Surrogate-model predictions

According to surrogate r²SCAN+rVV10, cubic LaCd(100) deposited on cubic Si(100) (remark: this method failed a lab check: work of separation) has a work of separation (WoS) of 3.97 J/m2.

At the surrogate r²SCAN+rVV10 level, Pnma Nb2C(100) on R-3c Ga2O3(10-11) (remark: this method failed a lab check: work of separation) shows a work of separation (WoS) of 3.12 J/m2.

According to surrogate r²SCAN+rVV10, Zr(0001) bonded to VSi₂(112̄1) (remark: this method has passed no lab check, and failed one on pairs that react) has an interfacial cleavage energy of 4.06 J/m2.

According to surrogate r²SCAN+rVV10, orthorhombic CuTe(001) deposited on cubic MgSe(100) (remark: this method failed a lab check: work of separation) has a work of separation (WoS) of 0.28 J/m2.

At the surrogate r²SCAN+rVV10 level, Pm-3m TbZn(100) on C2/c BiVO4(010) (remark: this method failed a lab check: work of separation) shows a work of separation (WoS) of 3.6 J/m2.

According to surrogate r²SCAN+rVV10, Ce(111) bonded to Mo₂C(101) (remark: this method has passed no lab check, and failed one on pairs that react) has an interfacial cleavage energy of 3.83 J/m2.

According to surrogate r²SCAN+rVV10, cubic SrHg(111) deposited on cubic HfC(100) has a work of separation (WoS) of 1.43 J/m2.

According to surrogate r²SCAN+rVV10, bct In(101) deposited on inverse perovskite Ti₃InN(110) has a work of separation (WoS) of 2.8 J/m2.

At the surrogate r²SCAN+rVV10 level, hexagonal MoP(101̄1) deposited on cubic CaSe(100) (remark: this method failed a lab check: work of separation) shows a work of separation (WoS) of 1.54 J/m2.

At the surrogate r²SCAN+rVV10 level, NiAl(110) bonded to Sr-terminated SrZrO₃(101) (remark: this method failed a lab check: a work of adhesion's change between two substrates) shows an interfacial cleavage energy of 1.44 J/m2.

At the surrogate r²SCAN+rVV10 level, orthorhombic SrSn(010) deposited on orthorhombic CaNb₂O₄(010) (remark: this method failed a lab check: work of separation) shows a work of separation (WoS) of 0.82 J/m2.

At the surrogate r²SCAN+rVV10 level, orthorhombic Nb₂B₃(010) deposited on orthorhombic IrGe(101) shows a work of separation (WoS) of 4.29 J/m2.